Estimates for ideal, clean interfaces

With ML-predicted r2SCAN+rVV10, we obtain for Nb₃B₄ (001) [Immm] on top of PrH₂ (111) [Fm-3m] a work per unit area to separate the interface into two free surfaces of 2.6 J/m^2.
Calculations on Zr₅Si₃ (0001) [P6₃/mcm] on top of NaLuS₂ (0001) [R-3m] with ML-predicted r2SCAN+rVV10 (remark: this method failed a lab check: work of separation) yield a work per unit area to separate the interface into two free surfaces of 1.3 J/m^2.